A machine-learned model estimated all of the following values to approximate the stated functional; they are not calculations or measurements. Some random noise has been added.

The ML-predicted HSE prediction for the complex binding energy for neutral pair from neutral constituents (positive = bound) of the Y<sub>Si</sub>-Cr<sub>i</sub> associate in beta-Si<sub>3</sub>N<sub>4</sub> is 4.85 eV.
With the ML-predicted r²SCAN functional, the best-site segregation energy (interface minus semiconductor interior) for the C_i defect at the Ge(001) face beneath a layer of Mg (hcp) (remark: an idealized interface) works out to -2.40 eV.
According to ML-predicted HSE, the binding energy (neutral pair relative to its separate neutral parts, positive if bound) for an adsorbed manganese atom next to a single Se vacancy in WSe2 monolayer equals about 3.02 eV.
Using ML-predicted HSE, we find that the stepwise interstitial binding energy for interstitial cobalt added to the dopant-decorated vacancy Sn4V in diamond cubic Si (remark: all defects neutral) is about 1.5 eV.
For sodium at an interstitial site at the plane of contact between TaYO4 and Si(001) (remark: an idealized interface; a learned potential made the glass), we find the ML-predicted r²SCAN segregation energy (best interface site versus semiconductor bulk, negative values favour pile-up) to be -2.9 eV.
At the ML-predicted HSE level, the pairing energy (isolated defects minus complex) for neutral pair from neutral constituents for a complex of a S self-interstitial and an interstitial Na atom in 2H-MoS2 (P6_3/mmc) is about 1.01 eV.
According to ML-predicted HSE, the E_bind for neutral defects (positive = bound) for Mn on Ge's site next to Ru on Ge's site in diamond-cubic Ge (Fd-3m) equals about 1.0 eV.
Within the ML-predicted HSE approximation, the pairing energy (energy cost of separating the pair) for neutral defects for interstitial Ni complexed with interstitial Ru in rutile tin(IV) oxide takes the value 0.01 eV.
Turning to a Pd–Hf defect pair (Pdᵢ–Hf_{Si}) in diamond cubic Si, the ML-predicted HSE binding energy of the complex (neutral defects, isolated defects minus complex) amounts to 1.3 eV.
What does ML-predicted r2SCAN+rVV10 give for the film-substrate work of separation (including relaxation, with the impurity remaining on the surface where it is more stable) of the Ag(001)/PtCoO2(01-12) interface with aluminum at a coverage of 0.90 ML (remark: this method has passed no lab check, and failed one on pairs that react)? about 2.5 J m⁻².
If ML-predicted HSE is used for a pair made of an As atom occupying a Sn lattice site and an interstitial Fe atom (As_Sn–Feᵢ) in rutile SnO₂ (P4₂/mnm), the resulting pair binding energy (neutral pair from neutral constituents, positive = bound) is 0.9 eV.
Note that the ML-predicted HSE E$_{bind}$ (neutral pair from neutral constituents, energy cost of separating the pair) for Cr on Ge's site next to Y on Ge's site in zinc-blende SiGe (F-43m, an ordered alloy) is 1.09 eV.
ML-predicted HSE predicts the binding energy (positive if they attract) (between neutral defects) for As on Se's site next to Ru on Zn's site in zinc-blende ZnSe (F-43m) to be about 2.8 eV.
The ML-predicted r²SCAN result for the energy of segregation (dopant at the optimal interface site minus dopant in the semiconductor) of substitutional boron on the Ge site at the junction of CuGa2 and Ge(111) (remark: an idealized interface) is about -0.10 eV.
For substitutional boron at the buried interface of AuGa-covered SiGe(001) (remark: an idealized interface), the ML-predicted r²SCAN dopant segregation energy is about -0.20 eV.
